Estimates from a network trained on simulations for known or invented materials (not first-principles results):

When HfMoO4 (space group C2/m) is calculated with ML-r2SCAN+U, the vibrational free energy (100 K) is 66.1 meV/atom.